# Neural-network predictions for real and hypothetical materials (not first-principles results)

hexagonal NbN(10-10) on top of cubic Ca3BiN(110)
functional: ML-r2SCAN+rVV10 with HSE06 band edges
remark: this method failed a lab check
ΦBn: 1.2 eV

P63/mmc Ru(10-11) on F-43m CdTe(100)
functional: ML-r2SCAN+rVV10 with HSE06 band edges
remark: this method failed a lab check
ΦBn: 0.6 eV

cubic Ca(100) on top of cubic RbF(100)
functional: ML-r2SCAN+rVV10 with HSE06 band edges
remark: this method failed a lab check
ΦBn: 0.3 eV

body-centered tetragonal In(101) on top of cubic CoO(100)
functional: ML-r2SCAN+rVV10 with HSE06 band edges
remark: this method failed a lab check
ΦBn: 2.0 eV